MnSi [P213] / ML-PBEsol / formation energy: -0.51 eV per atom
(100)-oriented Y2ZnRh surface [I4mm] / an ML model of the study of adsorption in HSE06 (starting from r2SCAN's structures) / E_ad of H using HSE06: -0.87 eV